Summary
InSe2
ML-estimated band-gap energy: 1.3 electronvolts
As discussed, the ML-estimated thermal conductivity of Cs₃Zr₃S₄I₄ is 0.75 W/(m K).
For Ba₅(Al₂Te₅)₂, the room-temperature ML-estimated band gap energy is 2.20 eV.
The ML-estimated average atomic volume exhibited by Si₂Ir₂Sb is 16.60 Å^3.
SrGa₂Se₄ -> ML-estimated Debye temperature θ_D: 217 K
Re: ML-estimated atomic volume of Zn₀.₉₂Mg₀.₀₈O
It's 12.32 Å³ per atom.
The ML-estimated fundamental gap of Ba₂Fe₂S₅ is 0.29 electron volts.
The ML-estimated formation enthalpy of PdRhF₅ is of order -1.6 eV/atom.
At ambient conditions the ML-estimated energy gap of Bi₄AsO₄F₉ is 4.14 electron volts.
The ML-estimated a-axis lattice constant of Fm3̄m TmNi₂Sb is close to 0.6281 nm.
The ML-estimated lattice thermal conductivity of LuMgCuAg₂Pt has a value of 1.6 W/(m K).
ML-estimated elastic stiffness constant C11 of LiClF₄ at 300 K: 28.0 GPa